Output of a DFT surrogate (not calculations)

1. YNb₃(PO₄)₆ (R3): ML-r2SCAN valence-band hole effective mass within the ab plane 17.4 m_0
2. ordered Ga₀.₇₅In₀.₂₅P (P4̄3m), V_Ga center, at the chemical potential limit most favorable to the defect: ML-r2SCAN with HSE06 band edges (remark: further charges may be stable) charge-state +2 formation energy (EF at the VB maximum) 2.24 eV
3. CaNb₂Pd₃ (P4/mmm): ML-r2SCAN R at λ = 633 nm 61.7 %
4. ZrTiSnC (P3̄m1): ML-r2SCAN imaginary part of the interband dielectric function at 0.5 eV 39.4